According to ML-hybrid DFT (HSE06), tetragonal Zn3MnSr2Na2F16 (I422, tetragonal) has a predicted band gap of 4.21 eV.